Values estimated by a neural network:

rhombohedral Ag<sub>8</sub>Ni<sub>15</sub>Mg<sub>3</sub>Te<sub>4</sub> (R-3)
functional: ML-r²SCAN
plasma frequency: 2.84 eV

monoclinic Zn<sub>4</sub>Ca<sub>5</sub>S (Cm)
functional: ML-r²SCAN
plasma frequency: 2.99 eV

orthorhombic Pd<sub>4</sub>FeTi (Cmmm)
functional: ML-r²SCAN
plasma frequency: 4.20 eV

rhombohedral AuPt<sub>3</sub>Ba<sub>8</sub> (R-3m)
functional: ML-r2SCAN+rVV10
plasma frequency: 2.39 eV